About these data: all values are estimated by a machine-learned model of the named method and are neither calculated nor measured. Some random noise has been added.

Based on ML-estimated DFT (r2SCAN), the relaxed interfacial work of separation for the Pd(001)/InTaO4(-111) junction incorporating 8.4e14 H atoms per square centimetre (remark: not checked against measurements) is estimated at 0.3 J m⁻².
For the Ti-Sc pair (Ti_W–Scᵢ) in 2H-WSe₂, we find the ML-estimated hybrid DFT (HSE06) pair binding energy (> 0 is attractive) for neutral defects to be 1.8 eV.
In the ML-estimated hybrid DFT (HSE06) description of the P–Li complex (P_O–Li_i) in rutile germanium oxide (P4_2/mnm), the pair binding energy (neutral defects, positive if bound) is 1.79 eV.
Entry for the Fe_i defect at the interface of Si(111) with an overlayer of Pt2Sn3 (relaxed from COD 1522860) (remark: an idealized interface): ML-estimated DFT (r2SCAN) interfacial segregation energy (energy at the preferred interface site, taking the semiconductor interior as zero) = -1.2 eV.
Turning to an extra S atom between lattice sites attached to a complex of one vacancy and one Mg on adjoining lattice sites in diamond-cubic germanium, the ML-estimated hybrid DFT (HSE06) trapping energy (energy released when the neutral cluster binds one more neutral interstitial) amounts to about 3.1 eV.
What does ML-estimated hybrid DFT (HSE06) give for the E_bind (neutral pair from neutral constituents, energy released on pairing) of Ta_Si-Cu_i in diamond cubic Si? 2.7 eV.
We report the ML-estimated DFT (r2SCAN) interfacial segregation energy (energy at the preferred interface site, taking the semiconductor interior as zero) for interstitial H sitting between the ScSi film and the Ge(001) surface (remark: an idealized interface) as -2.22 eV.
Within the ML-estimated hybrid DFT (HSE06) approximation, the binding energy (positive if they attract) (between neutral defects) for the Mo-Mo pair (Mo_i–Mo_i) in h-BN takes the value about 1.9 eV.
ML-estimated DFT (r2SCAN) predicts the work of separation after relaxation for Fe(110) on Ni2B(101) with 0.59 ML of B trapped beneath the film (remark: not checked against measurements) to be 3.92 J m⁻².
According to ML-estimated DFT (r2SCAN), the bulk-to-interface transfer energy (dopant energy at the best interface site minus that in the semiconductor) for a single Al atom replacing Si at the interface of Si(001) with an overlayer of HfH2 (remark: an idealized interface) equals -1.21 eV.
ML-estimated DFT (r2SCAN) | the Pd/Si(001) interface with one Sc atom in an interstitial position (remark: an idealized interface) | segregation energy (final minus initial energy as the dopant leaves the semiconductor interior for the best interface site) | -2.7 eV
